Surrogate-model predictions

diamond-cubic Ge, complex of Se in place of one Ge atom and an extra, interstitial Na atom; estimated HSE06; complex binding energy for total charge +1 0.22 eV
low quartz (SiO2), complex of Li replacing a Si atom and Sr at a Si site; ML-HSE06; association energy for Li_Si(-3) + Sr_Si(-2) → Li_Si–Sr_Si(-5) -2.34 eV
hexagonal La2O3, V_La defect adjacent to the P-on-La substitution; ML-HSE06 (remark: shallow levels aren't counted); charge transition level (-5/-6) below the conduction band minimum 0.01 eV
monoclinic HfO2 in P21/c, extra, interstitial C atom paired with a F interstitial; estimated HSE06; binding energy (positive if they attract) (C_i(-2) + F_i(-1) → C_i–F_i(-3)) 0.11 eV
silicon, 1NN complex of substitutional Ag on the Si site with Bi substituting for Si; estimated HSE06; association energy for Ag_Si(-1) + Bi_Si(0) → Ag_Si–Bi_Si(-1) 1.21 eV
hafnon, HfSiO4, -1 state of vacancy-mediated As_O (V_O partner); ML-r2SCAN; migration enthalpy 4.02 eV
α-Al2O3, W(Al) diffusing via V(Al) in charge state 0; surrogate r2SCAN; hopping barrier for long-range diffusion 2.95 eV
ZrO2 in P42/nmc, Zn_i^0, tetragonal; ML-HSE06; migration barrier 1.33 eV
wurtzite BeO, nearest-neighbour pair of the P_Be substitutional defect and the Cl interstitial; ML-HSE06; binding energy (positive if they attract) (P_Be(-3) + Cl_i(-1) → P_Be–Cl_i(-4)) 0.81 eV
β-Ga2O3, nearest-neighbor pair of substitutional Mo on the Ga sublattice and an Ag atom occupying a Ga site; ML-HSE06; binding energy (positive if they attract) (Ag_Ga(-1) + Mo_Ga(+2) → Ag_Ga–Mo_Ga(+1)) 1.79 eV
CaF2 in Fm-3m, vacancy-mediated boron diffusion, fluorite-type, on Ca's site, paired with a vacancy of Ca, charge -1; estimated HSE06; hopping barrier for long-range diffusion 1.38 eV
zinc-blende GaAs in F-43m, Sn on Ga's site next to interstitial Be; ML-estimated HSE06; fixed-charge binding energy (q = +1) 0.22 eV
diamond, Nb atom at an interstitial site in the +2 charge state; ML-predicted r2SCAN; kinetic barrier to long-range diffusion 2.69 eV
4H-SiC, Al_Si-Te_Si complex; estimated HSE06; binding energy at E_F = mid-gap 0.89 eV
h-BN, nearest-neighbor pair of selenium in place of one nitrogen atom and nitrogen substituting for boron; ML-HSE06 (remark: shallow levels aren't counted); energy of the +2/+1 transition above the valence band top 0.23 eV
bcc Ta, Ga(Ta) diffusing via V(Ta); ML-predicted r2SCAN; kinetic barrier to long-range diffusion 0.95 eV